Values estimated by a neural network for materials that may not exist (not first-principles results):

With ML-RPBE, we obtain for a (101)-oriented surface of lanthanum yttrium germanide (La₂YGe₂) in P4/mbm an energy of hydrogen adsorption with the revised Perdew–Burke–Ernzerhof (RPBE) functional of -0.88 eV. With ML-RPBE, we obtain for the (100) surface of AlSn4Cr in P21 an adsorption energy of CO calculated with the RPBE functional of -0.49 eV. With ML-RPBE, we obtain for a (110)-oriented surface of palladium platinum germanide (PdPt₃Ge₂) in Pmc2₁ an energy of oxygen adsorption with the revised Perdew–Burke–Ernzerhof (RPBE) functional of 1.39 eV. Calculations on the (100) surface of HfCuBiB4O10 in C2 with an ML model of the study of adsorption in HSE06+D4 (starting from r2SCAN's structures) yield a hydrogen adsorption energy E_ads at the HSE06-D4 level of 0.26 eV. With an ML model of the study of adsorption in HSE06+D4 (starting from r2SCAN's structures), we obtain for a (001)-oriented surface of Cu₄P₃Se₄ in P-1 a CO adsorption energy (HSE06+D4) of -0.40 eV. Calculations on a (110)-oriented surface of lithium copper silicide (LiCu₂Si) in Fm-3m with ML-r²SCAN yield a r2SCAN-calculated carbon adsorption energy ΔE_C of 3.09 eV. With an ML model of the study of adsorption in HSE06 (starting from r2SCAN's structures), we obtain for a (001)-oriented surface of Ca-Rh-Al compound Ca₂Rh₂Al in Immm an energy of adsorption of OH from the Heyd–Scuseria–Ernzerhof (HSE06) functional of -1.57 eV. With an ML model of the study of adsorption in HSE06 (starting from r2SCAN+rVV10's structures), we obtain for a (010)-oriented surface of Zn₂PN₃ in Cc an energy of adsorption of CO from the Heyd–Scuseria–Ernzerhof (HSE06) functional of -0.89 eV. Calculations on a (0001)-oriented surface of Sc₂Mg₂Si₂Te in P6₃/mmc with ML-RPBE yield an energy of nitrogen adsorption with the revised Perdew–Burke–Ernzerhof (RPBE) functional of 0.43 eV. With ML-RPBE, we obtain for a (110)-oriented surface of La-Ta-Ru compound LaTa₂Ru₃ in P4/mmm an energy of nitrogen adsorption with the revised Perdew–Burke–Ernzerhof (RPBE) functional of -1.61 eV. With ML-RPBE, we obtain for a (010)-oriented surface of Zn₂CdGeTeS₃ in Cm an adsorption energy of CO calculated with the RPBE functional of -0.30 eV. With ML-RPBE, we obtain for the (120) surface of SmPtGe in Pnma an energy of oxygen adsorption with the revised Perdew–Burke–Ernzerhof (RPBE) functional of -1.13 eV.